Machine-learning estimates, not calculations

Crystal, Functional, Remark, Result
cubic ZrMo2 (100) grown on tetragonal BST50 (110) [perovskite (100)], ML-predicted r²SCAN+rVV10, this method failed a lab check: work of separation, work per unit area to separate the interface into two free surfaces 3.16 J m-2
Pm-3m TbMg(100) on P63/mmc Ta2AlC(0001), ML-predicted r²SCAN+rVV10, -, work per unit area to separate the interface into two free surfaces 3.31 J m-2
413 MAX phase AlTi4N3 (0001) grown on rhombohedral strontium cyanamide (01-12), ML-predicted r²SCAN+rVV10, this method failed a lab check: work of separation, work per unit area to separate the interface into two free surfaces 1.27 J m-2
interface between lanthanum (111) and wolframite-type zinc tungstate (010), ML-predicted r²SCAN+rVV10, this method failed a lab check: a work of adhesion's change between two substrates, reversible work per unit area to separate the interface into two free surfaces 1.84 J m-2
P63/mmc Mo2GaC(0001) on I-42m Cu2HgSiTe4(103), ML-predicted r²SCAN+rVV10, this method failed a lab check: work of separation, work per unit area to separate the interface into two free surfaces 2.94 J m-2
orthorhombic YGe3 (001) grown on bcc sodium (110), ML-predicted r²SCAN+rVV10, -, work per unit area to separate the interface into two free surfaces 1.13 J m-2
cubic aluminum phosphide (110) grown on perovskite calcium stannate (001), ML-predicted r²SCAN+rVV10, -, work per unit area to separate the interface into two free surfaces 2.18 J m-2
P63/mmc PtSn(10-10) on P63/mmc Mg(0001), ML-predicted r²SCAN+rVV10, -, work per unit area to separate the interface into two free surfaces 1.66 J m-2
orthorhombic ScAlN2 (100) [wurtzite (11-20)] grown on trigonal germanium dioxide (10-10), ML-predicted r²SCAN+rVV10, -, work per unit area to separate the interface into two free surfaces 3.04 J m-2
cubic gallium arsenide (110) grown on trigonal calcium iodide (0001), ML-predicted r²SCAN+rVV10, -, work per unit area to separate the interface into two free surfaces 0.19 J m-2
I4/mmm VNi3(112) on P63/mmc Os(0001), ML-predicted r²SCAN+rVV10, -, work per unit area to separate the interface into two free surfaces 5.58 J m-2
tetragonal scandium vanadate (101) grown on trigonal magnesium bromide (0001), ML-predicted r²SCAN+rVV10, -, work per unit area to separate the interface into two free surfaces 0.29 J m-2
hcp lutetium (10-10) grown on hexagonal palladium silicide (11-21), ML-predicted r²SCAN+rVV10, -, work per unit area to separate the interface into two free surfaces 3.6 J m-2
cubic ScPt3 (100) grown on rhombohedral KTbS2 (10-14), ML-predicted r²SCAN+rVV10, this method failed a lab check: work of separation, work per unit area to separate the interface into two free surfaces 1.57 J m-2
B2 VTc (110) grown on cubic beryllium sulfide (110), ML-predicted r²SCAN+rVV10, this method failed a lab check: work of separation, work per unit area to separate the interface into two free surfaces 1.77 J m-2
Cmcm YGe3(010) on P63/mcm Ti5Si3(10-10), ML-predicted r²SCAN+rVV10, -, work per unit area to separate the interface into two free surfaces 3.32 J m-2
interface between tin (100) and trigonal boria-type boron oxide (01−11), ML-predicted r²SCAN+rVV10, this method failed a lab check: a work of adhesion's change between two substrates, reversible work per unit area to separate the interface into two free surfaces 0.25 J m-2
tetragonal potassium tetrachloropalladate(II) (111) grown on tetragonal thallium indium diselenide (110), ML-predicted r²SCAN+rVV10, -, work per unit area to separate the interface into two free surfaces 0.28 J m-2
tetragonal dihafnium silicide (211) grown on hexagonal titanium (0001), ML-predicted r²SCAN+rVV10, -, work per unit area to separate the interface into two free surfaces 4.25 J m-2
fcc aluminum (110) grown on orthorhombic vanadium monoboride (010), ML-predicted r²SCAN+rVV10, -, work per unit area to separate the interface into two free surfaces 4.03 J m-2
tetragonal MnGa (001) grown on tetragonal ditungsten boride (211), ML-predicted r²SCAN+rVV10, -, work per unit area to separate the interface into two free surfaces 4.64 J m-2
C15 YNi2 (111) grown on tetragonal BaNb4O6 (001), ML-predicted r²SCAN+rVV10, -, work per unit area to separate the interface into two free surfaces 2.7 J m-2
AuCu3-type TmIn3 (100) grown on hexagonal Nb2AlC (10-10), ML-predicted r²SCAN+rVV10, -, work per unit area to separate the interface into two free surfaces 2.09 J m-2
tetragonal FeNi (001) grown on tetragonal SmSF (001), ML-predicted r²SCAN+rVV10, this method failed a lab check: work of separation, work per unit area to separate the interface into two free surfaces 2.04 J m-2
bcc tantalum (111) grown on cubic cadmium telluride (111)B, ML-predicted r²SCAN+rVV10, this method failed a lab check: work of separation, work per unit area to separate the interface into two free surfaces 2.43 J m-2
rhombohedral Ca2AsI (0001) grown on chalcopyrite silver aluminum telluride (101), ML-predicted r²SCAN+rVV10, -, work per unit area to separate the interface into two free surfaces 0.2 J m-2
rhombohedral Ba2BiSbO6 (10-11) grown on 6H silicon carbide (0001)B, ML-predicted r²SCAN+rVV10, -, work per unit area to separate the interface into two free surfaces 2.38 J m-2
hexagonal magnesium (0001) grown on cubic Co2MnGa (110), ML-predicted r²SCAN+rVV10, -, work per unit area to separate the interface into two free surfaces 2.5 J m-2
hexagonal magnesium (0001) grown on rhombohedral RbNdS2 (10-14), ML-predicted r²SCAN+rVV10, this method failed a lab check: work of separation, work per unit area to separate the interface into two free surfaces 0.42 J m-2
cubic zinc selenide (111)B grown on hexagonal tungsten disulfide (0001), ML-predicted r²SCAN+rVV10, -, work per unit area to separate the interface into two free surfaces 0.3 J m-2
α-B6O (0001) grown on tetragonal magnesium hydride (101), ML-predicted r²SCAN+rVV10, -, work per unit area to separate the interface into two free surfaces 3.18 J m-2
P6/mmm MgB2(10-10) on P212121 Ag2SiO3(001), ML-predicted r²SCAN+rVV10, this method failed a lab check: work of separation, work per unit area to separate the interface into two free surfaces 2.57 J m-2